Surrogate-model predictions

Compound; Method; Remark; Result
P4/mmm MnPt(001) on P6/mmm TaB2(10-11); ML-r2SCAN+rVV10; -; separation work 3.72 J/m2
Sr(001)/PtSi(210); ML-r2SCAN+rVV10; this method has passed no lab check, and failed one on pairs that react; ideal work of separation (W_sep) 2.18 J/m2
LaSeF(10-10) [P6₃/mmc]/BiFeO₃(11-20) [R3c]; ML-r2SCAN+rVV10; -; separation work 0.83 J/m2
Ni₃Si(111) [Pm-3m]/V₂GaC(0001) [P6₃/mmc]; ML-r2SCAN+rVV10; -; separation work 5.46 J/m2
RuAl(100) [Pm-3m]/SiO₂(101) [I-42d]; ML-r2SCAN+rVV10; this method failed a lab check: work of separation; separation work 2.53 J/m2
ZrN(100) [Fm-3m]/NbIr₃(110) [Pm-3m]; ML-r2SCAN+rVV10; -; separation work 3.54 J/m2
NbIr₃(100) [Pm-3m]/Nb(111) [Im-3m]; ML-r2SCAN+rVV10; -; separation work 5.29 J/m2
Ca(111)/Sr₂TiO₄(001); ML-r2SCAN+rVV10; this method failed a lab check: a work of adhesion's change between two substrates; ideal work of separation (W_sep) 0.87 J/m2
LaSb(100) [Fm-3m]/ZrSi₂(001) [Cmcm]; ML-r2SCAN+rVV10; -; separation work 1.28 J/m2
Re(0001)/WO₂(111); ML-r2SCAN+rVV10; this method has passed no lab check, and failed one on pairs that react; ideal work of separation (W_sep) 2.82 J/m2
CaIr₂P₂(10-10) [P3₂21]/HfGeO₄(001) [I4₁/a]; ML-r2SCAN+rVV10; -; separation work 1.46 J/m2
Os(0001)/Y₂SiO₅(−111); ML-r2SCAN+rVV10; this method failed a lab check: a work of adhesion's change between two substrates; ideal work of separation (W_sep) 1.3 J/m2
TaO₂(110) [P4₂/mnm]/Sr₃SiO(010) [Pnma]; ML-r2SCAN+rVV10; this method failed a lab check: work of separation; separation work 2.12 J/m2
Fm-3m NaI(100) on Immm LiC(011); ML-r2SCAN+rVV10; -; separation work 0.27 J/m2
Pnma HfSi(110) on P6/mmm HfB2(0001); ML-r2SCAN+rVV10; -; separation work 4.05 J/m2
HoTl(111) [Pm-3m]/MgB₉N(0001) [R-3m]; ML-r2SCAN+rVV10; this method failed a lab check: work of separation; separation work 2.79 J/m2
RbYS₂(10-11) [R-3m]/As₂Te₃(001) [C2/m]; ML-r2SCAN+rVV10; -; separation work 0.39 J/m2
Ag(110) [Fm-3m]/NiS(11-20) [R3m]; ML-r2SCAN+rVV10; -; separation work 1.42 J/m2
PtSi(100) [Pnma]/RbHoS₂(11-20) [R-3m]; ML-r2SCAN+rVV10; this method failed a lab check: work of separation; separation work 1.34 J/m2
Li₃Sb(111) [Fm-3m]/SnO₂(100) [P4₂/mnm]; ML-r2SCAN+rVV10; -; separation work 1.31 J/m2
TmAu(110) [Pm-3m]/NbGa₃(101) [I4/mmm]; ML-r2SCAN+rVV10; -; separation work 2.6 J/m2
HfN(100) [Fm-3m]/SrGa₄(112) [I4/mmm]; ML-r2SCAN+rVV10; -; separation work 1.81 J/m2
PrB₆(111) [Pm-3m]/ZrNi₃(0001) [P6₃/mmc]; ML-r2SCAN+rVV10; -; separation work 2.92 J/m2
Pt(111)/B-terminated ScB₂(11−21); ML-r2SCAN+rVV10; this method has passed no lab check, and failed one on pairs that react; ideal work of separation (W_sep) 4.99 J/m2